Machine-learning estimates, not calculations

When C on N's site next to interstitial Ni in cubic BN is calculated with ML-estimated HSE06, the defect-pair binding energy for C_N(0) + Ni_i(+1) → C_N–Ni_i(+1) is 2.53 eV. We ran ML-HSE06 on the Ag_Si-K_i complex in 4H-SiC (remark: shallow levels aren't counted) and found that its ε(-1/-2) above the valence band maximum is 1.87 eV. When C at an Al site next to a missing N atom in 2H-AlN is calculated with estimated HSE06 (remark: shallow levels aren't counted), the transition level below conduction band (-3/-4) is 0.04 eV. We ran estimated HSE06 on interstitial Li immediately neighbouring the Co interstitial in monoclinic HfO2 and found that its reaction energy gain for Co_i(+1) + Li_i(+1) → Co_i–Li_i(+2) is -0.07 eV.